| formula | symmetry | case | method | remark | result |
|---|---|---|---|---|---|
| Pm-3m LaAlO3(110) on F-43m CdTe(110) | - | - | ML-r²SCAN+rVV10 with HSE06 band edges | - | valence offset (film less substrate) -2.20 eV |
| junction between CaZrO3 and KNbO3, pseudomorphic on KNbO3(001) | - | - | an ML model of a dielectric-dependent hybrid+SOC | this method failed a lab check | hole barrier from the first layer into the second -0.47 eV |
| BaScIrSi2 | I-4m2 | - | ML-DFT-r2SCAN | - | estimated band gap 0.00 eV |
| Se-Sb-Ge-Zn glass (40 at.% Sb, 5 at.% Ge and 5 at.% Zn, balance Se) | - | - | ML-r²SCAN+rVV10 | a learned potential made the glass | Young's modulus 22.6 GPa |
| Sc2HfTaC4 | P2/m | (110) surface | ML-DFT-r2SCAN | - | adsorption energy of CH3 by r2SCAN -0.43 eV |
| LaMgSiON glass (33.1 at.% La, 7.5 at.% Mg, 1.3 at.% Si, 55.3 at.% O and 2.9 at.% N) | - | - | ML-r²SCAN+rVV10 | a learned potential made the glass | Young's modulus 81 GPa |
| cubic TlBr(110)/cubic CdTe(100) stack, lattice match 2 | - | - | ML-r²SCAN+rVV10 with HSE06 band edges | - | valence offset (film less substrate) -1.04 eV |
| RbSbSe8Br6Cl4 | P-1 | - | ML-r²SCAN+rVV10 | - | bulk modulus 13.0 GPa |
| MnIn(PO4)2 | P-1 | (001) surface, from the bulk band edges | ML-r²SCAN+U | - | ionization energy 7.82 eV |
| RaBa3O4 | Pm-3m | - | ML-DFT (LDA) | - | estimated band gap 1.73 eV |
| Mg2S | Cmcm | - | ML-r²SCAN+rVV10 | - | shear modulus 24.5 GPa |
| LiMn4N4 | I4/m | - | ML-DFT-r2SCAN | - | estimated band gap 0.00 eV |